RhBi on Si(111) by ML-r²SCAN with HSE06 band edges (remark: this method failed a lab check) => barrier height ΦBn 0.59 eV
HfNi2Ga/GaAs(110) Schottky junction by ML-r²SCAN with HSE06 band edges (remark: this method failed a lab check) => barrier height ΦBn 0.51 eV
VPd3/Cd2SeTe(001) Schottky junction by ML-r²SCAN with HSE06 band edges (remark: this method failed a lab check) => barrier height ΦBn 0.13 eV
ScP/diamond(111) Schottky junction by ML-r²SCAN with HSE06 band edges (remark: this method failed a lab check) => barrier height ΦBn 4.05 eV